Values estimated by a neural network for materials that may not exist (not simulated directly):

We ran ML-RPBE on Ag7Au5(013) (Pmm2) and found that its DFT (RPBE) adsorption energy for H* is 0.2 eV. When the interface between Ir (111) and KCl (110) (rock salt structure) is calculated with ML-r2SCAN+rVV10 with HSE06 band edges, the Schottky barrier to the conduction band is 3.3 eV. When Nb2Zr2O9 deposited on 4H-SiC is calculated with ML-r2SCAN with hybrid band edges (remark: a learned potential made the glass; this method failed a lab check), the conduction band discontinuity (Nb2Zr2O9 relative to 4H-SiC) is -0.1 eV. When SrUO2N (I4/mcm) is calculated with ML-HSE, the static k value is 28. When Y5NiTe8NO23 (P-1) is calculated with ML-HSE, the ε_inf is 3.9. We ran ML-r²SCAN on amorphous W63Zr18Co16B3 (remark: a learned potential made the glass) and found that its volumetric mass density is 14.6 g cm⁻³. We ran ML-r²SCAN on AlGaMo4C2 (Cmmm) and found that its heat of formation is -0.1 eV/atom. We ran ML-r²SCAN on Ba2Sm2Mo4O17 (P21/m) and found that its valence-band hole effective mass is 10 m_e. When C13H13NO2(001) (P21) is calculated with ML-r²SCAN, the γ_surf is 0.1 J/m^2. We ran ML-r2SCAN+rVV10 on the Mo2N (001)/ZnTe (110) interface (remark: this method failed a lab check) and found that its work of separation is 1.4 J/m^2. We ran ML-r2SCAN+rVV10 on non-crystalline Sc-Al-Y-O-N (cation ratio Sc:Al:Y = 41:35:24, N/(N+O) = 0.41) (remark: a learned potential made the glass) and found that its volumetric mass density is 4.0 g cm⁻³. When non-crystalline Ga–Sb–Se–S (6 at.% Ga, 6 at.% Sb, 77 at.% Se and 11 at.% S) is calculated with ML-r2SCAN+D3 (remark: a learned potential made the glass), the formation energy per atom is 0.0 eV/atom. We ran ML-r²SCAN on the a-SiO2/a-HfO2 heterostructure with a ternary oxide interlayer of 75 cation% Ga and 25 cation% Mo (remark: a learned potential made the glass; this method failed a lab check; the HfO2 is largely crystalline) and found that its threshold voltage shift is 0.09 V. When SrPd5Si2(121) (Immm) is calculated with ML-r²SCAN, the electron work function is 4.1 eV. We ran ML-r2SCAN with HSE06 band edges on Co replacing Mg in MgCuP (Pnma) (in the growth regime where the defect forms most readily) (remark: further charges may be stable) and found that its energy of defect formation with the Fermi level at the gap centre is 1.5 eV. We ran ML-r2SCAN+rVV10 on the interface between Sb (0001) and LaInO3 (100) (orthorhombic perovskite structure) (remark: this method failed a lab check) and found that its work of separation is 0.5 J/m^2. We ran ML-PBEsol + spin-orbit coupling on Hf3Te2 (I4/mmm) and found that its electrical resistivity at 300 K is 47 μΩ·cm. When K2Cu2USe4 (C2/m) is calculated with ML-r2SCAN+rVV10, the rigidity modulus is 21 GPa. When the interchange of one K atom and one Sn atom in RbKSn2As2 (P3m1) (charge: 0) is calculated with ML-r2SCAN+rVV10, the energy required to interchange two atoms on nearby lattice sites is 1.4 eV. When Mn3BeSn4F28 (R-3m) is calculated with ML-r2SCAN+U and HSE06, the static k value is 5.4. When Na2Mn2Zn15(10-17) (R-3m) is calculated with ML-r²SCAN, the γ_surf is 1.0 J/m^2. When Ga vacancy (V_Ga) diffusion in gallium phosphide (F-43m) (ion charge: 3, path: the easiest) is calculated with ML-r2SCAN on a learned potential's paths, the migration energy is 2.0 eV. When the Ga0.6875In0.3125Sb–Ga0.375Al0.625Sb heterointerface, pseudomorphic on GaSb(001) is calculated with ML-HSE06 + spin-orbit coupling (remark: this method failed a lab check), the band offset CBM(Al0.625Ga0.375Sb) − CBM(In0.3125Ga0.6875Sb) is 0.6 eV. We ran ML-r²SCAN on Hf and Si on each other's sites in Hf3SiH18C18O13 (R-3) (charge: 0) and found that its energy required to interchange two atoms on nearby lattice sites is 1.9 eV.